compound & space group & case & method & formation energy [eV] \\
\hline
Na2AuSb & Cmcm & neutral gold vacancy, gold-rich environment & ML-r2SCAN & 1.28 \\